non-crystalline aluminum-arsenic-selenium (16 at.% Al, 9 at.% As and 75 at.% Se)
functional: ML-r²SCAN with HSE06's shift
remark: a learned potential made the glass; this method failed a lab check
predicted Tauc gap: 1.46 eV

non-crystalline arsenic-antimony-selenium-sulfur (13 at.% As, 25 at.% Sb, 58 at.% Se and 4 at.% S)
functional: ML-r²SCAN+D3
remark: a learned potential made the glass
predicted E_g (without band tails): 1.48 eV

BZrO2N [Pmn21]
functional: ML-r2SCAN meta-GGA
bulk modulus K: 183 GPa

ScRh on Si(110), with segregated Hf
functional: ML-r²SCAN with HSE06 band edges
remark: this method failed a lab check
Schottky barrier Φ_n: 0.34 eV